Output of a DFT surrogate (not simulated directly).

[ML-r2SCAN+rVV10] Rb2LaCe2Ag4Cl17 (P4/nmm): B_0 = 29.1 GPa
[ML-HSE06] tetragonal NaHg2InTe4 (I-4): high-frequency dielectric constant ε_∞ = 8.3
[ML-r2SCAN+rVV10 with HSE06 band edges] rhombohedral ZnInAsTe (R3m), Mg on the As site (MgAs) (remark: further charges may be stable): transition level ε(0/−) measured from the VBM = 0.51 eV
[ML-r2SCAN] tetragonal Sr2RhBeN (P4/mmm): estimated band-gap energy = 0.00 eV
[ML-r2SCAN] amorphous SiO2/HfO2 stack with an oxide layer whose cations are 75% sodium and 25% scandium (remark: a learned potential made the glass; this method failed a lab check; the HfO2 is largely crystalline): ΔV_T = -1.308 V
[ML-r2SCAN+rVV10 with HSE06 band edges] BaO(100) deposited on Cu2ZnSnS4(001), fit 3: valence-band edge of BaO above that of Cu2ZnSnS4 = -1.10 eV
[ML-r2SCAN+rVV10] monoclinic Nb2PtS6(40-1) (C2/m): vacuum work function = 5.75 eV
[ML-r2SCAN] monoclinic Sr2YF7 (P21/c): effective mass of holes = 16.8 m_e
[ML-HSE06] orthorhombic CuPdSi2O6(102) (Pmma), from the bulk band edges: E_vac − E_VBM = 7.58 eV
[ML-r2SCAN+rVV10] rhombohedral Mg4CdS5(01-18) (R-3m): E_surf = 0.64 J/m2
[ML-r2SCAN] amorphous Ta52Zr48 (remark: a learned potential made the glass): mass density (ρ) = 11.10 g/cc
[ML-r2SCAN+U] rhombohedral Pt3HfO8 (R-3m): effective mass of holes = 3.5 m_e